These calculated values have been blurred a little, so none is exact.

The entry for boron substituted for silicon at site 5 (next to 3 Ti and 2 Si) in atomic layer 1 of wide sample 4 of an amorphous Ti0.50Si0.50 contact on silicon records the approximate HSE06+SOC ΔE_seg (bulk reference) as about 0.28 eV.
Within approximate HSE06+SOC, the ΔE_seg (bulk reference) for Ga for Si in the film (site 5, with 6 Ti and 3 Si as neighbours) at a contact of amorphous Ti0.50Si0.50 on Si, sample 2 comes to about -0.75 eV.
What does approximate r2SCAN (VASP, unrelaxed, cutoff ev: 420, datasets: semicore, spin orbit: False) give for the ΔE_seg (bulk reference) of In substituting for Ge in the amorphous Ti0.50(Si,Ge)0.50 contact film on Si0.5Ge0.5 (site 15 with 5 Ti, 2 Ge and 2 Si neighbors, wide sample 4)? about -0.09 eV.
Modelling Sb for Si in plane 2 (site 2, with 1 Ti and 4 Si as neighbours) at a contact of amorphous Ti0.50Si0.50 on Si, sample 26 with approximate HSE06+SOC, one finds that the ΔE_seg (bulk reference) is about -0.7 eV.
The table lists the approximate r2SCAN (VASP, relaxed) ΔE_seg (bulk reference) for interstitial Se in the amorphous film of an a-Ti0.50Si0.50/Si contact (site 1, 2 Ti and 5 Si neighbors, wide sample 2) as about -2.18 eV.
Q: What is the approximate r2SCAN (Ansatz, unrelaxed) ΔE_seg (bulk reference) for sample 3 of the contact of amorphous Ti0.33Si0.67 on silicon with Si replaced by Se at plane 2, site 1 (4 Si neighbours)? A: about -0.49 eV.
Density functional theory with approximate r2SCAN (VASP, relaxed, spin orbit: False) puts the ΔE_seg (bulk reference) for a-Ni0.50(Si,Ge)0.50/Si0.5Ge0.5 interface model 3 with In_Ge in plane 3 (site 2, first shell of 3 Ge and 1 Si) at about -0.41 eV.
For Sn substituting for Ge in plane 4 (site 5, 1 Ge and 3 Si neighbors) at the a-Ti0.50(Si,Ge)0.50/Si0.5Ge0.5 interface, wide sample 3, we find the approximate r2SCAN (VASP, relaxed, force limit: 0.01, spin orbit: False) ΔE_seg (bulk reference) to be 0.04 eV.
With the approximate r2SCAN (VASP, relaxed) functional, the ΔE_seg (bulk reference) for a-Ti0.50Si0.50/Si contact sample #21 with Si-site Se in the film (site #10, neighbors 7 × Ti, 2 × Si) works out to about -1.4 eV.
The entry for the P dopant occupying void site 1, surrounded by 4 Ti, 2 Ge and 1 Si atoms, in the film of amorphous-Ti0.62(Si,Ge)0.38-on-Si0.5Ge0.5 contact sample 4 records the approximate r2SCAN (VASP, relaxed) ΔE_seg (bulk reference) as about -0.9 eV.
[approximate r2SCAN (VASP, unrelaxed, k points: 2)] The ΔE_seg (bulk reference) for sample 1 of the contact of amorphous Ti0.33Si0.67 on silicon with Si replaced by P at plane 5, site 1 (4 Si neighbours) is about -0.16 eV.
If you need the ΔE_seg (bulk reference) for antimony substituted for silicon at site 2 (next to 1 Ti and 4 Si) in atomic layer 1 of wide sample 9 of an amorphous Ti0.50Si0.50 contact on silicon, approximate HSE06+SOC gives -1.17 eV.
